Sc3Sn2 [P4/mbm] by ML-r²SCAN -> formation energy -0.65 eV atom⁻¹